ML-DFT-r2SCAN predicts that tetragonal In5 Pd1 Y1 [P4/mmm, No. 123] has a B0 of 70 GPa. ML-DFT (LDA) predicts that monoclinic La4 Lu2 N8 W1 [C2/m, No. 12] has a B0 of 157 GPa. ML-DFT-r2SCAN predicts that orthorhombic Cd1 Na2 S4 Si1 [Pna2₁, No. 33] has a B0 of 32.6 GPa. ML-DFT-r2SCAN gives hexagonal Au7 Si1 [P6₃/mmc, No. 194] a B0 of 141 GPa. ML-r2SCAN+rVV10 predicts that monoclinic C₁₂H₈CuLa₆O₇ [C2/c, No. 15] has a B0 of 81 GPa. ML-DFT-r2SCAN predicts that hexagonal Ge2 Mg3 Sc1 [P6₃/mmc, No. 194] has a B0 of 65 GPa. ML-r2SCAN+rVV10 gives orthorhombic In1 Pr2 Se1 [Cmcm, No. 63] a B0 of 67 GPa. ML-DFT-r2SCAN gives cubic Al1 Nb1 Sr1 Y1 [F4̄3m, No. 216] a B0 of 54 GPa. ML-r2SCAN+rVV10 gives monoclinic Ag1 O1 Se1 Y1 [P2₁/c, No. 14] a B0 of 85 GPa. ML-r2SCAN+U gives CoRh2IrO8 [P2/m] a B0 of 247 GPa. ML-DFT-r2SCAN predicts that orthorhombic Np9 Se5 [Aem2, No. 39] has a B0 of 63 GPa. ML-DFT-r2SCAN predicts that monoclinic Cd1 Cl2 O2 [C2/m, No. 12] has a B0 of 10.4 GPa. ML-DFT-r2SCAN gives Be2GaNbO6 [R-3] a B0 of 218 GPa. ML-DFT-r2SCAN gives monoclinic Al2 Mg1 S6 Te1 [C2/c, No. 15] a B0 of 57 GPa. ML-DFT-r2SCAN predicts that monoclinic C3 Tc2 Ti2 [C2/m, No. 12] has a B0 of 242 GPa. ML-DFT-PBEsol predicts that Er3InP [Pm-3m] has a B0 of 77 GPa.